Estimated by a model fitted to DFT

antiferrodistortive O₃SrTi, Cu-Re pair (Cu(Sr)–Re(Ti)) by ML-predicted HSE (remark: shallow levels aren't counted) -> transition level above valence band (0/-1) 2.95 eV
rutile O₂Sn (space group P4₂/mnm), vacancy-Be pair (V(Sn)–Beᵢ) by ML-HSE (remark: shallow levels aren't counted) -> transition level above valence band (+1/-1) 1.32 eV
CaF2 (space group Fm-3m), Ag on Ca's site next to Nb on Ca's site by ML-estimated HSE (remark: shallow levels aren't counted) -> transition level above valence band (+1/0) 4.65 eV
4H-SiC (space group P63mc), Mg on Si's site next to Si on C's site by surrogate HSE (remark: shallow levels aren't counted) -> transition level above valence band (-1/-2) 2.17 eV
zinc-blende AsGa, O-Li pair (O(As)–Liᵢ) by ML-HSE (remark: shallow levels aren't counted) -> transition level above valence band (+2/0) 0.46 eV
monoclinic HfO2 (space group P21/c), Ta on Hf's site next to Ti on Hf's site by ML-predicted HSE (remark: shallow levels aren't counted) -> transition level above valence band (+2/+1) 0.11 eV
ordered Hf₀.₅Zr₀.₅O₂ (space group Pc), C-Cd pair (C(O)–Cd(Hf)), ordered arrangement of the alloy atoms by ML-HSE (remark: shallow levels aren't counted) -> transition level above valence band (-2/-4) 3.64 eV
C (space group Fd-3m), B on C's site next to interstitial N by ML-HSE (remark: shallow levels aren't counted) -> transition level above valence band (+1/0) 0.14 eV
sinoite (N₂OSi₂), Lu-Y pair (Lu(Si)–Y(Si)) by ML-predicted HSE (remark: shallow levels aren't counted) -> transition level above valence band (+2/+1) 0.04 eV
GaInO₄Zn (space group P2/m), Al-N pair (Al(Ga)–Nᵢ), ordered arrangement of the alloy atoms by ML-estimated HSE (remark: shallow levels aren't counted) -> transition level above valence band (+2/+1) 1.14 eV
θ-Al₂O₃ (space group C2/m), C-Fe pair (C(O)–Feᵢ) by ML-predicted HSE (remark: shallow levels aren't counted) -> transition level above valence band (-1/-2) 5.82 eV
Si-I, Cr-F pair (Crᵢ–Fᵢ) by ML-estimated HSE (remark: shallow levels aren't counted) -> transition level above valence band (+2/0) 0.24 eV
cubic O₃Sc₂, Li-Y pair (Li(Sc)–Y(Sc)) by ML-estimated HSE (remark: shallow levels aren't counted) -> transition level above valence band (0/-2) 1.26 eV
ceria (CeO₂) (space group Fm3̄m), Li-Ni pair (Li(Ce)–Niᵢ) by estimated HSE (remark: shallow levels aren't counted) -> transition level above valence band (-2/-3) 3.06 eV
beta-N₄Si₃, P-Fe pair (P(Si)–Feᵢ) by estimated HSE (remark: shallow levels aren't counted) -> transition level above valence band (-1/-2) 4.69 eV
β-Ga2O3 (space group C2/m), As on O's site next to B on Ga's site by ML-predicted HSE (remark: shallow levels aren't counted) -> transition level above valence band (+6/+5) 0.29 eV
anatase O₂Ti, Sc-vacancy pair (Sc(Ti)–V(O)) by ML-HSE (remark: shallow levels aren't counted) -> transition level above valence band (+2/+1) 0.66 eV
alpha-quartz SiO2 (space group P3221), As on Si's site next to Na on Si's site by estimated HSE (remark: shallow levels aren't counted) -> transition level above valence band (0/-1) 2.6 eV
baddeleyite (O₂Zr), In-Si pair (In(Zr)–Si(Zr)) by ML-HSE (remark: shallow levels aren't counted) -> transition level above valence band (+1/0) 0.58 eV
diamond-cubic Ge (space group Fd3̄m), Sn-Sr pair (Sn(Ge)–Sr(Ge)) by surrogate HSE (remark: shallow levels aren't counted) -> transition level above valence band (-1/-2) 0.67 eV
zinc-blende Si₀.₅Ge₀.₅ (space group F4̄3m), S-S pair (S(Ge)–S(Ge)), ordered arrangement of the alloy atoms by ML-predicted HSE (remark: shallow levels aren't counted) -> transition level above valence band (+2/+1) 0.79 eV
cubic In₂O₃, Ca-S pair (Ca(In)–S(O)) by ML-estimated HSE (remark: shallow levels aren't counted) -> transition level above valence band (+1/-1) 2.1 eV
rhombohedral perovskite AlLaO₃, Li-K pair (Li(La)–Kᵢ) by surrogate HSE (remark: shallow levels aren't counted) -> transition level above valence band (0/-1) 0.68 eV
h-BN, Mg-Cu pair (Mg(B)–Cuᵢ) by ML-HSE (remark: shallow levels aren't counted) -> transition level above valence band (0/-2) 5.34 eV
MgO (space group Fm3̄m), Sc-Mn pair (Sc(Mg)–Mnᵢ) by ML-predicted HSE (remark: shallow levels aren't counted) -> transition level above valence band (+1/0) 5.47 eV
cubic GaP, Zr-vacancy pair (Zr(Ga)–V(P)) by surrogate HSE (remark: shallow levels aren't counted) -> transition level above valence band (0/-1) 1.47 eV